Formula	Space group	System	Functional	Remark	Result
Zn6SnWSe8	P-1	Se vacancy, under the most favorable growth conditions for the defect	ML-r2SCAN with HSE06 band edges	further charges may be stable	formation energy with Fermi level in mid gap 2.24 eV
RbLiTiSe3	C2/c	-	ML-r2SCAN+rVV10	without LO-TO splitting	highest zone-center phonon frequency 401 cm⁻¹
amorphous titanium niobium bismuth oxide (Ti0.53Nb0.24Bi0.23O2.005)	-	-	ML-r2SCAN with HSE06's shift	a learned potential made the glass; this method failed a lab check	estimated Tauc gap 3.81 eV
amorphous Ge19Se54Te27	-	-	ML-r2SCAN with HSE06's shift	a learned potential made the glass; this method failed a lab check	estimated Tauc gap 1.19 eV
C3H9NO3S	P212121	-	ML-hybrid DFT (HSE06)	-	electronic permittivity 2.36
Hf28N29	R-3m	-	ML-DFT (r2SCAN)	-	plasma frequency 5.12 eV
30.5Al2O3·32.6GeO2·25.5ZrO2·11.3La2O3 glass	-	-	ML-r2SCAN with HSE06's shift	a learned potential made the glass; this method failed a lab check	estimated Tauc gap 5.51 eV
Pt3AgB2	C2/m	-	ML-DFT (r2SCAN)	-	bulk modulus 191 GPa